Surrogate-model predictions

Calculations on Cmcm CaAg(010) on Pmmn Ag3Sn(001) with ML-predicted r²SCAN+rVV10 yield a work per unit area to separate the interface into two free surfaces of 1.79 J/m². Calculations on rhombohedral Pt₃Te₄(0001) deposited on rhombohedral MgPSe₃(0001) with ML-predicted r²SCAN+rVV10 (remark: this method failed a lab check: work of separation) yield a work per unit area to separate the interface into two free surfaces of 0.26 J/m². Calculations on Pnma SrZrO3(001) on P4/nmm AcOCl(001) with ML-predicted r²SCAN+rVV10 yield a work per unit area to separate the interface into two free surfaces of 0.73 J/m². With ML-predicted r²SCAN+rVV10, we obtain for orthorhombic Nb₂C(100) deposited on fcc Cu(111) a work per unit area to separate the interface into two free surfaces of 3.17 J/m². With ML-predicted r²SCAN+rVV10, we obtain for Fm-3m TaC(100) on Cmcm TiSi2(010) a work per unit area to separate the interface into two free surfaces of 2.67 J/m². With ML-predicted r²SCAN+rVV10, we obtain for Au(111) on C(0001) (graphite structure) (remark: this method failed its lab check) a reversible work per unit area to separate the interface into two free surfaces of 0.47 J/m². With ML-predicted r²SCAN+rVV10, we obtain for fcc Co(100) deposited on cubic LaMg(100) a work per unit area to separate the interface into two free surfaces of 3.08 J/m². Calculations on orthorhombic Cu₃Ge(001) deposited on fcc Rh(100) with ML-predicted r²SCAN+rVV10 yield a work per unit area to separate the interface into two free surfaces of 4.15 J/m².